A fitted model's guesses for possibly hypothetical materials

We ran ML-r2SCAN+rVV10 on Ca10GaSNO3 in Cmmm and found that its Fermi velocity v_F (rms) is 3.3 ×10⁵ m/s.